Rough figures, taken from calculations and perturbed at random.

With approximate r2SCAN meta-GGA, the E_seg (relative to bulk In0.5Ga0.5P) for Se substituting for As or P at the In0.5Ga0.5P/GaAs(001) interface (1.56 x 10^14 cm^-2) is about 0.02 eV.
The table lists the approximate r2SCAN meta-GGA (4+/2+) defect level above the top of the valence band for a chlorine-for-oxygen substitution adjacent to the hydrogen interstitial in monoclinic ZrO2 (P21/c, #14) as 0.07 eV.
The approximate r2SCAN meta-GGA prediction for the grain boundary segregation free energy of Ga dissolved in Ni at 450 K is -0.13 eV.
For substitutional As on Si site 1 of plane 4, with 4 Si nearest neighbors, in sample 3 of an amorphous Ti0.33Si0.67 contact to Si, approximate HSE06 + spin-orbit coupling gives the dopant segregation energy referenced to the bulk as -0.32 eV.
